Estimates for ideal, clean interfaces

{"formula": "TbAs(100) grown on Cu(111)", "xc": "ML-r2SCAN+rVV10", "work of separation (WoS) [J/m²]": 1.85}
{"formula": "Hf(0001) bonded to N-terminated Ti₃AlN(111) (antiperovskite structure)", "xc": "ML-r2SCAN+rVV10", "remark": "this method has passed no lab check, and failed one on pairs that react", "interfacial cleavage energy [J/m²]": 4.19}
{"formula": "NdZn(110) grown on YNi₂(111)", "xc": "ML-r2SCAN+rVV10", "work of separation (WoS) [J/m²]": 2.48}
{"formula": "Pt(110) grown on LaLuO₃(100)", "xc": "ML-r2SCAN+rVV10", "remark": "this method failed a lab check: work of separation", "work of separation (WoS) [J/m²]": 1.89}
{"formula": "Ta₂Se₃(101̄) grown on tetragonal HfO₂(100)", "xc": "ML-r2SCAN+rVV10", "remark": "this method failed a lab check: work of separation", "work of separation (WoS) [J/m²]": 0.85}
{"formula": "Pm-3m LaPd3(111) on R-3m PdCoO2(0001)", "xc": "ML-r2SCAN+rVV10", "work of separation (WoS) [J/m²]": 3.71}
{"formula": "R-3m RbTmS2(10-14) on I4/mcm RbN3(112)", "xc": "ML-r2SCAN+rVV10", "work of separation (WoS) [J/m²]": 0.42}
{"formula": "MgO(100) grown on SnF₃(110)", "xc": "ML-r2SCAN+rVV10", "work of separation (WoS) [J/m²]": 0.68}
{"formula": "Pm-3m BaMoO3(100) on P-4m2 InGaP2(100) [zincblende (110)]", "xc": "ML-r2SCAN+rVV10", "remark": "this method failed a lab check: work of separation", "work of separation (WoS) [J/m²]": 1.08}
{"formula": "SrTiO₃(110) grown on BeF₂(101̄1)", "xc": "ML-r2SCAN+rVV10", "work of separation (WoS) [J/m²]": 1.21}
{"formula": "P63/mmc Pt2B(10-10) on P63/mmc NbSe2(0001)", "xc": "ML-r2SCAN+rVV10", "work of separation (WoS) [J/m²]": 1.24}
{"formula": "Pm-3m RuAl(100) on Fd-3m LaRu2(110)", "xc": "ML-r2SCAN+rVV10", "work of separation (WoS) [J/m²]": 4.95}